Surrogate-model predictions

Formula & Functional & Remark & Separation work [J/m2] \\
\hline
CoGe(001) (C2/m) on SnSe(111) (Cmcm) & ML-predicted r2SCAN+rVV10 & this method failed a lab check: work of separation & 1.9 \\
Rb$_2$Te(110) (Fm-3m) on ScNiSb(110) (F-43m) & ML-predicted r2SCAN+rVV10 & - & 0.81 \\
Fm-3m Au(111) on I-42m Cu2ZnGeS4(110) & ML-predicted r2SCAN+rVV10 & this method failed a lab check: work of separation & 0.82 \\
P6222 NbSi2(0001) on Im-3m Na(100) & ML-predicted r2SCAN+rVV10 & - & 1.1 \\